Approximate values: calculated results with some random noise added.

The approximate r²SCAN+rVV10 with HSE06 band edges functional places the valence band offset E<sub>v</sub>(Sr<sub>3</sub>Sn<sub>2</sub>O<sub>7</sub>) − E<sub>v</sub>(ZnAl<sub>2</sub>Se<sub>4</sub>) for orthorhombic Sr<sub>3</sub>Sn<sub>2</sub>O<sub>7</sub>(100) on tetragonal ZnAl<sub>2</sub>Se<sub>4</sub>(100) at about 2.48 eV.
When substitutional Sn on the Al or Ga site at the AlAs/GaAs(001) heterointerface (1.56×10¹⁴ per cm²) is treated with approximate hybrid DFT (HSE06), the segregation energy E<sub>seg</sub> from the GaAs interior is about -0.08 eV.
The value we adopt for the approximate DFT (r2SCAN) partition energy in Al<sub>0.25</sub>Ga<sub>0.75</sub>As relative to GaAs of F as an interstitial at the interface of Al0.25Ga0.75As on GaAs(001) (1.56×10¹⁴ per cm²) is -0.51 eV.
The table lists the approximate hybrid DFT (HSE06) migration energy barrier along the [0 0 1] direction for Vac<sub>O</sub>-mediated Cl<sub>O</sub> diffusion in SnO<sub>2</sub> (P4<sub>2</sub>/mnm, rutile, q=+1) (remark: The lowest form has the vacancy as far from the guest as the definition allows, so they may repel, and be kept together only by the definition) as 3.89 eV.
In the case of Zr on Y's site next to a vacancy of Y in cubic Y2O3 (Ia-3), the complex binding energy ((Zr<sub>Y</sub>-Vac<sub>Y</sub>) (q = -2) from Zr<sub>Y</sub> (q = +1) + Vac<sub>Y</sub> (q = -3), > 0 is attractive) from approximate DFT (r2SCAN) is 0.94 eV.
The approximate hybrid DFT (HSE06) data give the energy barrier for three-dimensional migration for Vac<sub>As</sub>-mediated P<sub>As</sub> diffusion in AlAs (F-43m, zinc-blende, q=+1) (remark: The lowest form's or the saddle's largest moves, in the smaller cell and then in HSE06, add up to over 0.8 Å, so HSE06's value is less sure) as about 2.39 eV.
With exchange and correlation described by approximate r²SCAN with HSE06 band edges, the p-SBH for the Hf<sub>2</sub>Ga/Si(100) contact (remark: this method failed its lab check) is about 0.7 eV.
Entry for phosphorus in aluminum at 800 K: approximate DFT (r2SCAN) E<sub>seg</sub>,min = about -0.78 eV.
Applied to the N<sub>O</sub>–N<sub>O</sub> complex in anatase TiO<sub>2</sub> (remark: a level of N_O–N_O may be missing), approximate DFT (r2SCAN) gives the metastable charge-state transition level (3+/4+) referenced to the VBM as 2.41 eV.
